Estimated by a model fitted to DFT

Compound; Functional; Remark; Work of separation [J/m²]
Cmcm Zr3AlN(021) on P-3m1 TiTe2(0001); ML-predicted r2SCAN+rVV10; -; 1.59
Cmcm Fe3Al2Si4(010) on Pnnm Zr2Se(110); ML-predicted r2SCAN+rVV10; -; 3.37
HfSiS(001) (P4/nmm) on a CaH2(001) (Pnma) substrate; ML-predicted r2SCAN+rVV10; this method failed a lab check: work of separation; 0.53
Pt(111) (Fm-3m) on a PtGe(101) (Pnma) substrate; ML-predicted r2SCAN+rVV10; -; 3.45